Neural-network predictions (not calculations)

Formula, Symmetry, Method, Remark, Estimated bandgap energy [eV]
CsCu3Er2Se5, C2, ML-r²SCANh, 4f levels left out, 2.11
Bi7Sn, Fm-3m, ML-DFT-r2SCAN, -, 0.00
HfPo, P4/nmm, ML-DFT-r2SCAN, -, 0.00
Mg3Mo2Pd16Ti3, R3m, ML-DFT-r2SCAN, -, 0.00
AsCdGaO, Pca2_1, ML-r²SCAN+rVV10, -, 0.17
Cu12Hf3Se8Te4, P-43m, ML-DFT-r2SCAN, -, 1.46
RuSiTi, Ima2, ML-DFT-r2SCAN, -, 0.00
CoCr2Pd9, P4/mmm, ML-DFT-r2SCAN, -, 0.00
C3Ca6N8Na6Rh3, Cmmm, ML-r²SCAN+rVV10, -, 0.00
SiAs, P63/mmc, ML-r²SCAN+rVV10, -, 0.73
NSbSn3, P3m1, ML-r²SCAN+rVV10, -, 0.00
Al2CuPu2S6, P-3m1, ML-DFT-r2SCAN, -, 0.00
B3BeFe2Li3, Cmcm, ML-r²SCAN+rVV10, -, 0.00
Fe2PtTaTc, P6_3/mmc, ML-DFT-PBEsol, -, 0.00
Mo2CoAs3, P63/mmc, ML-DFT-r2SCAN, -, 0.00
Ge2O7Pb2Tl2, P-3m1, ML-DFT-r2SCAN, -, 3.05